Surrogate-model predictions

| Formula | Symmetry | Case | Method | Remark | Result |
|---|---|---|---|---|---|
| wurtzite GaN | - | F_i-Li_i pair | ML-predicted HSE06 | shallow levels aren't counted | transition level above valence band (+2/0) 0.28 eV |
| wurtzite ZnO | - | -1 state of the interstitial B atom | ML-estimated r2SCAN | - | energy barrier for diffusion (excluding formation) 1.38 eV |
| zinc-blende GaAs | - | Zn substituting for Ga beside Mo substituting for Ga | estimated HSE06 | - | binding energy (positive if they attract) (Mo_Ga(0) + Zn_Ga(-1) → Mo_Ga–Zn_Ga(-1)) 0.07 eV |
| 4H-SiC | P63mc | substitutional Ti on the Si site and Fe on the Si sublattice side by side | ML-estimated HSE06 | - | energy gain upon Fe_Si(0) + Ti_Si(0) → Fe_Si–Ti_Si(0) 0.23 eV |